Estimates for ideal, clean interfaces

{"compound": "antiperovskite Ti₃AlN (110) grown on tetragonal InGaAs₂ (112) [zincblende (110)]", "method": "surrogate r2SCAN+rVV10", "remark": "this method failed a lab check: work of separation", "work of separation [J/m²]": 3.19}
{"compound": "cubic Ir (111) grown on hexagonal LiPd (101̄1)", "method": "surrogate r2SCAN+rVV10", "work of separation [J/m²]": 3.62}
{"compound": "hexagonal Mg (0001) grown on cubic Pd₁₃Te₃ (111)", "method": "surrogate r2SCAN+rVV10", "work of separation [J/m²]": 3.29}
{"compound": "tetragonal Ni₃P (110) grown on cubic LaZn (110)", "method": "surrogate r2SCAN+rVV10", "work of separation [J/m²]": 2.71}
{"compound": "cubic Mg₂Ge (110) grown on TiO₂ (110) [P4₂/mnm]", "method": "surrogate r2SCAN+rVV10", "work of separation [J/m²]": 1.72}
{"compound": "cubic ZnAl₂O₄ (111) grown on monoclinic ScAl₃N₄ (010) [wurtzite (11-20)]", "method": "surrogate r2SCAN+rVV10", "work of separation [J/m²]": 2.69}
{"compound": "β-CdUO₄ (010) grown on rhombohedral AlF₃ (011̄2)", "method": "surrogate r2SCAN+rVV10", "work of separation [J/m²]": 0.66}
{"compound": "rhombohedral Bi (011̄2) grown on X₁-La₂SiO₅ (010)", "method": "surrogate r2SCAN+rVV10", "remark": "this method failed a lab check: work of separation", "work of separation [J/m²]": 0.47}
{"compound": "A15 Nb₃Au (111) grown on hexagonal PdTe (0001)", "method": "surrogate r2SCAN+rVV10", "work of separation [J/m²]": 3.66}
{"compound": "interface between La (001) and Si₃N₄ (0001) (β-silicon nitride structure)", "method": "surrogate r2SCAN+rVV10", "remark": "this method failed its lab check", "work of separation [J/m²]": 2.62}
{"compound": "rhombohedral Ti₅Al₂C₃ (0001) grown on tetragonal V₅Si₃ (101)", "method": "surrogate r2SCAN+rVV10", "work of separation [J/m²]": 4.23}
{"compound": "hexagonal Tm (0001) grown on tetragonal NbAs (001)", "method": "surrogate r2SCAN+rVV10", "work of separation [J/m²]": 3.65}
{"compound": "fcc Th (111) grown on rhombohedral MgPSe₃ (0001)", "method": "surrogate r2SCAN+rVV10", "remark": "this method failed a lab check: work of separation", "work of separation [J/m²]": 2.24}
{"compound": "tetragonal CuAu (110) grown on cubic Si (100)", "method": "surrogate r2SCAN+rVV10", "remark": "this method failed a lab check: work of separation", "work of separation [J/m²]": 2.39}
{"compound": "CsCl-type YbIn (110) grown on orthorhombic ZnSiN₂ (010)", "method": "surrogate r2SCAN+rVV10", "remark": "this method failed a lab check: work of separation", "work of separation [J/m²]": 1.84}
{"compound": "orthorhombic CoB (210) grown on orthorhombic Cr₃C₂ (001)", "method": "surrogate r2SCAN+rVV10", "work of separation [J/m²]": 4.55}